Machine-learning estimates, not calculations

Compound & System & Functional & Remark & Result \\
\hline
4H-SiC & Al_Si-Zn_Si pair & ML-HSE06 & shallow levels aren't counted & -2/-3 thermodynamic level (from VBM) 1.69 eV \\
monoclinic HfO2 & lithium interstitial beside a carbon interstitial & ML-estimated HSE06 & - & energy gain upon C_i(-3) + Li_i(+1) → C_i–Li_i(-2) 1.52 eV \\